U2NaClO9 (No. 20) by ML-r2SCAN+rVV10 → elastic shear modulus 23.1 GPa
Zr4In2C3Bi2 (No. 164), neutral indium vacancy defect, In-rich by ML-DFT (r2SCAN) → formation enthalpy 0.39 eV
GaMg2AgTe4 (No. 121), gallium-site tin, in the growth that favours it most by ML-r2SCAN+rVV10 with HSE06 band edges (remark: further charges may be stable) → defect formation energy at mid-gap 0.72 eV
CuScSi5N8 (No. 31) by ML-DFT (r2SCAN) → estimated energy gap 1.95 eV
Mg4In3Sn (Pmma) by ML-DFT (r2SCAN) → elastic shear modulus 15.7 GPa
Ti2HoNd3Rb2O12 (No. 2) by ML-DFT (r2SCAN) → high-frequency dielectric constant ε∞ (r2SCAN) 3.81
NiZn/InAs(110) by ML-DFT (r2SCAN) → interface energy per unit area 0.92 J m-2
Al3Sc(111) on BaF2(110) (fluorite structure) by ML-r2SCAN+rVV10 with HSE06 band edges → electron injection barrier 2.71 eV
SnGaCo2 (110) (No. 225) by an ML model of the study of adsorption in HSE06+D4 (starting from r2SCAN's structures) → adsorption energy E_ads of CO calculated using HSE06 with the D4 dispersion correction -2.01 eV
C34H28S2 (No. 2) by ML-G0W0 with spin-orbit coupling → estimated energy gap 4.09 eV
Cs7CNI6 (No. 146), carbon on the nitrogen site by ML-DD-RSH-CAM (remark: further charges may be stable) → acceptor level (0/−) above Ev 4.30 eV
BeAg2SiO4 (311) (No. 7) by ML-RPBE → adsorption energy of atomic hydrogen at the GGA-RPBE level -0.16 eV